README: all listed values are machine-learned estimates of what the stated method would give and should not be cited as calculations or measurements. Some random noise has been added.

For one S atom in an interstitial position as a nearest neighbour of substitutional Zr in Si (Fd-3m) (remark: all defects neutral), we find the surrogate HSE06 binding energy to be 2.24 eV.
Applied to one Li atom in place of a host Hf atom and interstitial Hf on neighbouring sites in HfO2 (P21/c), surrogate HSE06 gives the neutral binding energy (referenced to the two isolated neutral defects, positive if pairing is favoured) as 9.2 eV.
In the surrogate HSE06 description of interstitial H trapped by a vacant site bordered by four Te in substitutional positions in Si, the neutral-interstitial binding energy is about 0.7 eV.
Note that the surrogate HSE06 pair dissociation energy (energy needed to split the neutral pair into isolated neutral defects) for Fe at a site normally held by Ge and C on the Si sublattice side by side in SiGe, ordered as zinc blende (the real alloy is random) is 0.5 eV.
For the Ir(111)/Pt-ended delafossite-type PtCoO2(0001) junction incorporating an amount of S equivalent to 0.57 ML (remark: this method has passed no lab check, and failed one on pairs that react), the interfacial work of separation (both surfaces relaxed, impurity retained by the one that binds it more strongly) expected from surrogate r2SCAN+rVV10 is about 2.7 J/m2.
Method: surrogate r2SCAN; property: segregation energy (minimum dopant energy over interface sites minus its energy within the semiconductor); structure: the F_i defect at the interface of Ge(110) with an overlayer of YIn (remark: an idealized interface); value: -3.0 eV.
The surrogate HSE06 result for the pair binding strength (energy by which the neutral pair lies below its separate neutral constituents) of the 1NN complex of the Zr interstitial with substitutional S on the O site in SiO2 (P3221) is -0.2 eV.
